Estimated by a model fitted to DFT

crystal & method & work of separation [J/m²] \\
\hline
R-3m KTbS2(10-14) on Pbcm PbO(100) & ML-estimated r²SCAN+rVV10 & 0.33 \\
tetragonal BaZrN2 (001)/rock-salt NaI (100) junction & ML-estimated r²SCAN+rVV10 & 0.33 \\
Fm-3m Co2MnGe(110) on P-6m2 MoP(10-10) & ML-estimated r²SCAN+rVV10 & 3.39 \\
cubic V3Sb (110)/tetragonal W5Si3 (110) junction & ML-estimated r²SCAN+rVV10 & 5.7 \\